# Learned estimates of DFT results for known or invented materials

MgZn2(NO4)2 (P2_1/c, #14) by ML-r²SCAN+SOC → spin splitting of the valence band 0.0 meV
Na5U2O4F9 (C2/c) by ML-r²SCAN+SOC → spin splitting of the valence band 0.0 meV